Estimates, from a fitted model

For each compound: ML-estimated thermal conductivity [W/(m K)]; ML-estimated compression modulus [GPa]; ML-estimated ΔH_f [eV/atom]; ML-estimated volume per atom [Å³ per atom]
Pt3Tl2Se4: 1.36 37.5 -0.36 23.4
Dy6RuSb2 [P-62m]: 2.87 67 -0.76 26.4
Al5La3O12: 6.8 154 -3.62 12.21
Si0.05N0.95: 2.03 5.4 0.29 17.82
Cs3Hf2F11: 1.34 22.1 -3.76 19.35
Ni9Sr9Sb12Te6As4: 9.6 56 -0.74 25.0
Na2GeAs2Se6: 0.77 20.9 -0.52 26.2
RuSb3: 4.72 103 -0.23 23.6